Estimated by a model fitted to DFT

formula  functional  remark  ideal work of separation [J m⁻²]
Fm-3m ScB12(110) on F-43m ScPtSb(110)  ML-predicted r2SCAN+rVV10  this method failed a lab check: work of separation  2.66
rhombohedral Ti5Al2C3 (0001)/cubic GeTe (100)  ML-predicted r2SCAN+rVV10  this method failed a lab check: work of separation  3.22